Surrogate-model predictions

With estimated r²SCAN+rVV10, we obtain for P-6m2 ZrTe(11-20) on Pm-3n V3Si(110) a work of separation of 2.9 J/m².
Calculations on I-4 Zr3Te(110) on P6/mmm ZrB2(0001) with estimated r²SCAN+rVV10 yield a work of separation of 7.6 J/m².
With estimated r²SCAN+rVV10, we obtain for MgF2(110) deposited on BiOI(001) a work of separation of 0.2 J/m².
Calculations on MnIr(112) deposited on TlInS2(10-12) with estimated r²SCAN+rVV10 (remark: this method failed a lab check: work of separation) yield a work of separation of 2.1 J/m².
Calculations on YGa2(11-20) deposited on UO3(110) with estimated r²SCAN+rVV10 (remark: this method failed a lab check: work of separation) yield a work of separation of 1.9 J/m².
With estimated r²SCAN+rVV10, we obtain for Ta(110) deposited on tetragonal PbTiO3(210) (remark: this method failed a lab check: work of separation) a work of separation of 2.7 J/m².
Calculations on Fm-3m ThP(100) on R-3m Ca2AsI(10-14) with estimated r²SCAN+rVV10 (remark: this method failed a lab check: work of separation) yield a work of separation of 0.5 J/m².
Calculations on TiIr3(100) deposited on HfW2(111) with estimated r²SCAN+rVV10 yield a work of separation of 6.6 J/m².
With estimated r²SCAN+rVV10, we obtain for SrHg(110) deposited on NiSi2(111) a work of separation of 1.9 J/m².
Calculations on ScAl3(100) deposited on SrNbO3(010) with estimated r²SCAN+rVV10 yield a work of separation of 2.3 J/m².
Calculations on Co2MnGe(110) deposited on Pd20Te7(01-12) with estimated r²SCAN+rVV10 yield a work of separation of 2.9 J/m².
Calculations on P63/mmc Hf(0001) on P63/mmc C(0001) with estimated r²SCAN+rVV10 yield a work of separation of 1.4 J/m².
Calculations on R-3m RbTbS2(10-14) on F-43m CdTe(111)B with estimated r²SCAN+rVV10 yield a work of separation of 0.5 J/m².
Calculations on Cu(110) deposited on NaYS2(10-14) with estimated r²SCAN+rVV10 (remark: this method failed a lab check: work of separation) yield a work of separation of 1.1 J/m².
Calculations on I4/mcm Ni2B(101) on I-42d AgAlS2(110) with estimated r²SCAN+rVV10 (remark: this method failed a lab check: work of separation) yield a work of separation of 1.7 J/m².
With estimated r²SCAN+rVV10, we obtain for YGe3(021) deposited on InTe(111) a work of separation of 1 J/m².